Estimates, from a fitted model

# ML-estimated static dielectric constant; ML-estimated average atomic volume [Å³ per atom]; ML-estimated melting temperature [K]
Co₁₇Fe₁₂O₂₉ is 14.9 10.20 1760
InTiVO₆ is 25.1 11.63 1506
S₂O₃ (R3̄c) is 4.65 17.65 280
CaSiSb₂ is 19.5 28.6 1112
CuLi₂SeO₄ is 8.0 11.64 1050
WPb₅O₈ is 32.2 18.00 1071
Ta₄Sr₂Ca₃S₁₅ is 31.9 22.2 1411
CCl₂ is 3.52 23.4 283